# ML estimates for materials that may not exist (not simulated directly)

We ran ML-HSE06+SOC on the interface of In<sub>0.125</sub>Al<sub>0.1875</sub>Ga<sub>0.6875</sub>As<sub>0.5625</sub>P<sub>0.4375</sub> with In<sub>0.125</sub>Al<sub>0.6875</sub>Ga<sub>0.1875</sub>As<sub>0.3125</sub>P<sub>0.6875</sub>, strained to GaAs (001) (remark: this method failed a lab check) and found that its barrier height for electrons going from In<sub>0.125</sub>Al<sub>0.1875</sub>Ga<sub>0.6875</sub>As<sub>0.5625</sub>P<sub>0.4375</sub> to In<sub>0.125</sub>Al<sub>0.6875</sub>Ga<sub>0.1875</sub>As<sub>0.3125</sub>P<sub>0.6875</sub> is -0.25 eV.
We ran ML-HSE06+SOC on the interface of Al<sub>0.1875</sub>Ga<sub>0.8125</sub>As<sub>0.25</sub>P<sub>0.75</sub> with Hg<sub>0.1875</sub>Zn<sub>0.5625</sub>Cd<sub>0.25</sub>S<sub>0.4375</sub>Se<sub>0.4375</sub>Te<sub>0.125</sub>, strained to GaAs (001) (remark: this method failed a lab check) and found that its barrier height for electrons going from Al<sub>0.1875</sub>Ga<sub>0.8125</sub>As<sub>0.25</sub>P<sub>0.75</sub> to Hg<sub>0.1875</sub>Zn<sub>0.5625</sub>Cd<sub>0.25</sub>S<sub>0.4375</sub>Se<sub>0.4375</sub>Te<sub>0.125</sub> is -0.62 eV.
When Al0.1875Ga0.8125Sb/In0.6875Al0.125Ga0.1875As on AlAs0.25Sb0.75(001) is calculated with ML-HSE06+SOC (remark: this method failed a lab check), the barrier height for electrons going from Al<sub>0.1875</sub>Ga<sub>0.8125</sub>Sb to In<sub>0.6875</sub>Al<sub>0.125</sub>Ga<sub>0.1875</sub>As is -0.91 eV.
We ran ML-HSE06+SOC on the interface of germanium with Si<sub>0.5</sub>Ge<sub>0.5</sub>, strained to GaAs (110) (remark: this method failed a lab check) and found that its barrier height for electrons going from Ge to Si<sub>0.5</sub>Ge<sub>0.5</sub> is -0.13 eV.
When Al0.375Ga0.625As0.875P0.125/In0.1875Al0.1875Ga0.625As on InP(001) is calculated with ML-HSE06+SOC (remark: this method failed a lab check), the barrier height for electrons going from Al<sub>0.375</sub>Ga<sub>0.625</sub>As<sub>0.875</sub>P<sub>0.125</sub> to In<sub>0.1875</sub>Al<sub>0.1875</sub>Ga<sub>0.625</sub>As is -0.32 eV.
When the interface of gallium antimonide with GaAs<sub>0.75</sub>P<sub>0.25</sub>, strained to InP (001) is calculated with ML-HSE06+SOC (remark: this method failed a lab check), the barrier height for electrons going from GaSb to GaAs<sub>0.75</sub>P<sub>0.25</sub> is -0.52 eV.
When the interface of In<sub>0.625</sub>Ga<sub>0.375</sub>P with Al<sub>0.8125</sub>Ga<sub>0.1875</sub>P<sub>0.875</sub>Sb<sub>0.125</sub>, strained to Ge (110) is calculated with ML-HSE06+SOC (remark: this method failed a lab check), the barrier height for electrons going from In<sub>0.625</sub>Ga<sub>0.375</sub>P to Al<sub>0.8125</sub>Ga<sub>0.1875</sub>P<sub>0.875</sub>Sb<sub>0.125</sub> is -0.08 eV.
When the interface of aluminum antimonide with In<sub>0.5</sub>Ga<sub>0.5</sub>As<sub>0.8125</sub>P<sub>0.1875</sub>, strained to InP (001) is calculated with ML-HSE06+SOC (remark: this method failed a lab check), the barrier height for electrons going from AlSb to In<sub>0.5</sub>Ga<sub>0.5</sub>As<sub>0.8125</sub>P<sub>0.1875</sub> is -0.75 eV.
We ran ML-HSE06+SOC on the interface of In<sub>0.3125</sub>Ga<sub>0.6875</sub>As with In<sub>0.25</sub>Al<sub>0.75</sub>As<sub>0.75</sub>Sb<sub>0.25</sub>, strained to GaAs (110) (remark: this method failed a lab check) and found that its barrier height for electrons going from In<sub>0.3125</sub>Ga<sub>0.6875</sub>As to In<sub>0.25</sub>Al<sub>0.75</sub>As<sub>0.75</sub>Sb<sub>0.25</sub> is 0.23 eV.
We ran ML-HSE06+SOC on the interface of In<sub>0.75</sub>Al<sub>0.1875</sub>Ga<sub>0.0625</sub>P with Al<sub>0.3125</sub>Ga<sub>0.6875</sub>As<sub>0.5</sub>Sb<sub>0.5</sub>, strained to InAs (001) (remark: this method failed a lab check) and found that its barrier height for electrons going from In<sub>0.75</sub>Al<sub>0.1875</sub>Ga<sub>0.0625</sub>P to Al<sub>0.3125</sub>Ga<sub>0.6875</sub>As<sub>0.5</sub>Sb<sub>0.5</sub> is 0.14 eV.
We ran ML-HSE06+SOC on In0.1875Al0.8125As0.8125Sb0.1875/Al0.3125Ga0.6875As0.375Sb0.625 on InP(001) (remark: this method failed a lab check) and found that its barrier height for electrons going from In<sub>0.1875</sub>Al<sub>0.8125</sub>As<sub>0.8125</sub>Sb<sub>0.1875</sub> to Al<sub>0.3125</sub>Ga<sub>0.6875</sub>As<sub>0.375</sub>Sb<sub>0.625</sub> is 0.01 eV.
When the interface of In<sub>0.4375</sub>Ga<sub>0.5625</sub>P with ZnS<sub>0.4375</sub>Te<sub>0.5625</sub>, strained to GaAs (001) is calculated with ML-HSE06+SOC (remark: this method failed a lab check), the barrier height for electrons going from In<sub>0.4375</sub>Ga<sub>0.5625</sub>P to ZnS<sub>0.4375</sub>Te<sub>0.5625</sub> is 0.29 eV.
We ran ML-HSE06+SOC on the interface of indium arsenide with In<sub>0.375</sub>Al<sub>0.5625</sub>Ga<sub>0.0625</sub>As, strained to GaAs (001) (remark: this method failed a lab check) and found that its barrier height for electrons going from InAs to In<sub>0.375</sub>Al<sub>0.5625</sub>Ga<sub>0.0625</sub>As is 0.84 eV.
When the interface of AlP<sub>0.25</sub>Sb<sub>0.75</sub> with GaAs<sub>0.9375</sub>Sb<sub>0.0625</sub>, strained to InP (001) is calculated with ML-HSE06+SOC (remark: this method failed a lab check), the barrier height for electrons going from AlP<sub>0.25</sub>Sb<sub>0.75</sub> to GaAs<sub>0.9375</sub>Sb<sub>0.0625</sub> is -0.61 eV.
When the interface of Hg<sub>0.6875</sub>Mg<sub>0.3125</sub>S with In<sub>0.375</sub>Al<sub>0.3125</sub>Ga<sub>0.3125</sub>As, strained to InP (110) is calculated with ML-HSE06+SOC (remark: this method failed a lab check), the barrier height for electrons going from Hg<sub>0.6875</sub>Mg<sub>0.3125</sub>S to In<sub>0.375</sub>Al<sub>0.3125</sub>Ga<sub>0.3125</sub>As is 0.61 eV.
When the interface of In<sub>0.375</sub>Al<sub>0.625</sub>As with In<sub>0.4375</sub>Al<sub>0.5625</sub>As, strained to In<sub>0.375</sub>Ga<sub>0.625</sub>As (001) is calculated with ML-HSE06+SOC (remark: this method failed a lab check), the barrier height for electrons going from In<sub>0.375</sub>Al<sub>0.625</sub>As to In<sub>0.4375</sub>Al<sub>0.5625</sub>As is -0.10 eV.
When the interface of Al<sub>0.5625</sub>Ga<sub>0.4375</sub>As<sub>0.625</sub>Sb<sub>0.375</sub> with Al<sub>0.0625</sub>Ga<sub>0.9375</sub>As<sub>0.875</sub>Sb<sub>0.125</sub>, strained to GaAs (110) is calculated with ML-HSE06+SOC (remark: this method failed a lab check), the barrier height for electrons going from Al<sub>0.5625</sub>Ga<sub>0.4375</sub>As<sub>0.625</sub>Sb<sub>0.375</sub> to Al<sub>0.0625</sub>Ga<sub>0.9375</sub>As<sub>0.875</sub>Sb<sub>0.125</sub> is -0.06 eV.
When the interface of indium arsenide with Al<sub>0.625</sub>Ga<sub>0.375</sub>As<sub>0.375</sub>Sb<sub>0.625</sub>, strained to GaSb (110) is calculated with ML-HSE06+SOC (remark: this method failed a lab check), the barrier height for electrons going from InAs to Al<sub>0.625</sub>Ga<sub>0.375</sub>As<sub>0.375</sub>Sb<sub>0.625</sub> is 1.09 eV.
When the interface of Si<sub>0.6875</sub>Ge<sub>0.25</sub>Sn<sub>0.0625</sub> with Ge<sub>0.9375</sub>Sn<sub>0.0625</sub>, strained to GaAs (001) is calculated with ML-HSE06+SOC (remark: this method failed a lab check), the barrier height for electrons going from Si<sub>0.6875</sub>Ge<sub>0.25</sub>Sn<sub>0.0625</sub> to Ge<sub>0.9375</sub>Sn<sub>0.0625</sub> is 0.31 eV.
When the interface of In<sub>0.4375</sub>Ga<sub>0.5625</sub>As<sub>0.5625</sub>P<sub>0.4375</sub> with GaAs<sub>0.875</sub>Sb<sub>0.125</sub>, strained to Ge (110) is calculated with ML-HSE06+SOC (remark: this method failed a lab check), the barrier height for electrons going from In<sub>0.4375</sub>Ga<sub>0.5625</sub>As<sub>0.5625</sub>P<sub>0.4375</sub> to GaAs<sub>0.875</sub>Sb<sub>0.125</sub> is 0.04 eV.
We ran ML-HSE06+SOC on the interface of In<sub>0.5625</sub>Ga<sub>0.4375</sub>As<sub>0.5</sub>P<sub>0.5</sub> with In<sub>0.5</sub>Al<sub>0.375</sub>Ga<sub>0.125</sub>As, strained to InP (001) (remark: this method failed a lab check) and found that its barrier height for electrons going from In<sub>0.5625</sub>Ga<sub>0.4375</sub>As<sub>0.5</sub>P<sub>0.5</sub> to In<sub>0.5</sub>Al<sub>0.375</sub>Ga<sub>0.125</sub>As is 0.15 eV.
When the interface of Zn<sub>0.8125</sub>Cd<sub>0.0625</sub>Mg<sub>0.125</sub>Te with In<sub>0.375</sub>Ga<sub>0.625</sub>As<sub>0.3125</sub>Sb<sub>0.6875</sub>, strained to InAs (001) is calculated with ML-HSE06+SOC (remark: this method failed a lab check), the barrier height for electrons going from Zn<sub>0.8125</sub>Cd<sub>0.0625</sub>Mg<sub>0.125</sub>Te to In<sub>0.375</sub>Ga<sub>0.625</sub>As<sub>0.3125</sub>Sb<sub>0.6875</sub> is -1.00 eV.
We ran ML-HSE06+SOC on the interface of In<sub>0.125</sub>Ga<sub>0.875</sub>P with silicon, strained to Ge (001) (remark: this method failed a lab check) and found that its barrier height for electrons going from In<sub>0.125</sub>Ga<sub>0.875</sub>P to Si is -0.73 eV.
We ran ML-HSE06+SOC on Cd0.25Mg0.75Te/Hg0.5Mg0.5S0.125Se0.125Te0.75 on CdTe(001) (remark: this method failed a lab check) and found that its barrier height for electrons going from Cd<sub>0.25</sub>Mg<sub>0.75</sub>Te to Hg<sub>0.5</sub>Mg<sub>0.5</sub>S<sub>0.125</sub>Se<sub>0.125</sub>Te<sub>0.75</sub> is -1.08 eV.